These calculated values have been blurred a little, so none is exact

Q: What does approximate HSE06 give for the nearest-neighbour pair of an extra H atom between lattice sites and the Sn_Si substitutional defect in alpha-quartz SiO2 (space group P3221)?
A: The binding energy, neutral complex from neutral partners is 1.63 eV.

Task: estimate the approximate HSE06 result for the S_C substitutional defect with Ti on the Si sublattice as its nearest neighbour in 4H-SiC.
Answer: binding energy (positive if they attract) (S_C(+1) + Ti_Si(0) → S_C–Ti_Si(+1)) 1.57 eV

Task: estimate the approximate HSE06 result for La on Hf's site next to W on Hf's site in Hf0.5Zr0.5O2 in hafnia's polar orthorhombic form, with Hf and Zr in alternate (001) planes.
Answer: binding energy for La_Hf(0) + W_Hf(+2) → La_Hf–W_Hf(+2) 0.39 eV

Q: What does approximate HSE06 give for the Ge_La-Hf_La pair in hexagonal La2O3 (space group P-3m1)?
A: The reaction energy gain for Ge_La(+1) + Hf_La(+1) → Ge_La–Hf_La(+2) is 0.69 eV.

Task: estimate the approximate HSE06 result for S on O's site next to Sn on Hf's site in monoclinic HfO2 (space group P21/c) (remark: the host may rearrange around S_O–Sn_Hf(+6); S_O–Sn_Hf(+6) may not be converged; the host may rearrange around S_O(+6); S_O(+6) may not be converged; a level of S_O–Sn_Hf may be missing).
Answer: pair binding energy at total charge +6 0.02 eV

Task: estimate the approximate HSE06 result for a single Ge atom replacing Si adjacent to a single Si interstitial in silicon.
Answer: binding energy of the complex formed via Ge_Si(0) + Si_i(+2) → Ge_Si–Si_i(+2) -0.2 eV

Task: estimate the approximate HSE06 result for Al on Si's site next to Al on Si's site in β-Si3N4 (space group P63/m).
Answer: fixed-charge binding energy for Al_Si(0) + Al_Si(0) → Al_Si–Al_Si(0) 0.41 eV

Task: estimate the approximate HSE06 result for S replacing a P atom paired with a vacancy on the P site in zinc-blende GaP (remark: S_P–v_P(-1) can rearrange into a lower defect; the host may rearrange around S_P–v_P(-1); S_P–v_P can rearrange into a lower defect; v_P can rearrange into a lower defect).
Answer: binding energy of the complex formed via S_P(+1) + v_P(-2) → S_P–v_P(-1) 1.1 eV

Q: What does approximate HSE06 give for the Te_Sb-V_Ga pair in zinc-blende GaSb (space group F-43m)?
A: The charge-neutral pair binding energy is 1.61 eV.

Q: What does approximate HSE06 give for a nearest-neighbor pair of Na substituting for Sr and F at an O site in tetragonal SrTiO3 (space group I4/mcm) (remark: sensitive to the host's soft mode; the perfect host can distort, which the reference lacks)?
A: The binding energy (Fermi level at the conduction band's bottom) is -0.08 eV.

Q: What does approximate HSE06 give for Y occupying one Al site and Ti occupying one Al site on neighbouring sites in α-Al2O3?
A: The complex binding energy, Ti_Al(+1) + Y_Al(+1) → Ti_Al–Y_Al(+2) is -0.33 eV.

Task: estimate the approximate HSE06 result for B on Si's site next to P on Si's site in zircon-type HfSiO4.
Answer: stabilization energy of the pair in B_Si(-1) + P_Si(-1) → B_Si–P_Si(-2) -0.29 eV

Task: estimate the approximate HSE06 result for In on Ga's site next to S on N's site in wurtzite GaN (space group P63mc).
Answer: binding energy (positive if they attract) (between neutral defects) -0.26 eV

Q: What does approximate HSE06 give for a vacant O site paired with the Al-on-Zr substitution at nearest-neighbour distance in monoclinic ZrO2?
A: The binding energy (positive if they attract) (Al_Zr(-1) + v_O(+2) → Al_Zr–v_O(+1)) is 1.23 eV.

Task: estimate the approximate HSE06 result for the nearest-neighbour configuration of a single H interstitial and the Te-on-As substitution in zinc-blende AlAs (space group F-43m).
Answer: binding energy (positive if they attract) (Te_As(+1) + H_i(-1) → Te_As–H_i(0)) 0.66 eV

Q: What does approximate HSE06 give for the F_i-F_i complex in cubic In2O3 (remark: F_i–F_i can rearrange into a lower defect; F_i can rearrange into a lower defect)?
A: The binding energy (attraction positive) for F_i(-1) + F_i(-1) → F_i–F_i(-2) is -0.03 eV.

Q: What does approximate HSE06 give for magnesium in place of one indium atom paired with the phosphorus vacancy in zinc-blende InP (space group F-43m)?
A: The complex binding energy, Mg_In(-1) + v_P(+1) → Mg_In–v_P(0) is 0.62 eV.

Task: estimate the approximate HSE06 result for a single Be atom replacing Ga next to B at a site normally held by Ga in zinc-blende GaAs.
Answer: charge-conserving binding energy for B_Ga(0) + Be_Ga(-1) → B_Ga–Be_Ga(-1) -0.89 eV

Q: What does approximate HSE06 give for an extra H atom between lattice sites in the first coordination shell of a single Si atom replacing Ga in β-Ga2O3?
A: The binding energy for Si_Ga(+1) + H_i(+1) → Si_Ga–H_i(+2) is -0.39 eV.

Task: estimate the approximate HSE06 result for Be substituting for B paired with Si on the As site in zinc-blende BAs.
Answer: binding energy (positive if they attract) (between neutral defects) 0.04 eV

Q: What does approximate HSE06 give for a vacancy of Zr next to interstitial H in zircon (ZrSiO4) (remark: the host may rearrange around v_Zr–H_i(0); the host may rearrange around v_Zr(0))?
A: The neutral-state association energy is 6.25 eV.

Q: What does approximate HSE06 give for a complex of a B atom occupying a N site and Si at a B site in h-BN (space group P63/mmc) (remark: B_N–Si_B(-3) may not be converged)?
A: The energy released by the reaction B_N(-2) + Si_B(-1) → B_N–Si_B(-3) is 0.05 eV.

Task: estimate the approximate HSE06 result for the H_i defect with the As_Ge substitutional defect as its nearest neighbour in diamond-cubic Ge (space group Fd-3m).
Answer: binding energy (positive if they attract) (As_Ge(+1) + H_i(-1) → As_Ge–H_i(0)) 0.77 eV

Task: estimate the approximate HSE06 result for a Ga_Mg substitution paired with a Ti atom occupying a Mg site in rock-salt MgO.
Answer: association energy for Ga_Mg(-1) + Ti_Mg(0) → Ga_Mg–Ti_Mg(-1) 0.14 eV

Q: What does approximate HSE06 give for F on S's site next to a vacancy of Mo in 2H-MoS2?
A: The binding energy (positive if they attract) (Fermi level at the valence band's top) is 1.57 eV.

Task: estimate the approximate HSE06 result for Hf on Ge's site next to Si on Ge's site in α-quartz GeO2.
Answer: energy gain upon Hf_Ge(+1) + Si_Ge(0) → Hf_Ge–Si_Ge(+1) 0.6 eV

Q: What does approximate HSE06 give for the first-neighbour pair formed by the Zr-on-Al substitution and S on the N sublattice in wurtzite AlN?
A: The binding energy (positive if they attract) (S_N(+1) + Zr_Al(0) → S_N–Zr_Al(+1)) is 0.5 eV.

Task: estimate the approximate HSE06 result for a complex of the Na-on-Sn substitution and a single Y atom replacing Sn at nearest-neighbour separation in litharge-type SnO.
Answer: binding energy of the complex formed via Na_Sn(-1) + Y_Sn(+1) → Na_Sn–Y_Sn(0) 0.32 eV

Task: estimate the approximate HSE06 result for a nearest-neighbor pair of a H_i interstitial and N on the Se site in cubic ZnSe.
Answer: binding energy with pair and constituents neutral 3.65 eV

Task: estimate the approximate HSE06 result for a vacancy on the Ge site next to a H atom at an interstitial site in SiGe, ordered as zinc blende (the real alloy is random) (remark: v_Ge–H_i(-1) can rearrange into a lower defect; v_Ge(-1) can rearrange into a lower defect).
Answer: pair binding energy for a Fermi level at mid-gap 2.24 eV

Task: estimate the approximate HSE06 result for Zr occupying one Sc site directly beside a single Zr atom replacing Sc in cubic Sc2O3 (space group Ia-3).
Answer: binding energy (positive if they attract) (Zr_Sc(-1) + Zr_Sc(+1) → Zr_Sc–Zr_Sc(0)) 0.47 eV

Task: estimate the approximate HSE06 result for S occupying one C site as a nearest neighbour of the S_C substitutional defect in diamond.
Answer: binding energy (positive if they attract) (S_C(-1) + S_C(0) → S_C–S_C(-1)) 2.92 eV